Estimated by a model fitted to DFT

formula & method & remark & result \\
\hline
Ta$_{2}$C(01-11) with an Y$_{2}$C(10-14) overlayer & ML-r²SCAN+rVV10 & - & interface separation energy 2.33 J/m^2 \\
NdSb(100) with a LiTl(110) overlayer & ML-r²SCAN+rVV10 & - & interface separation energy 0.84 J/m^2 \\
CaO(100) with a CaGeN$_{2}$(001) overlayer & ML-r²SCAN+rVV10 & - & interface separation energy 0.81 J/m^2 \\
Mg(0001)–MgF$_{2}$(101) interface & ML-r²SCAN+rVV10 & this method failed a lab check: a work of adhesion's change between two substrates & work of interfacial separation per unit area 0.49 J/m^2 \\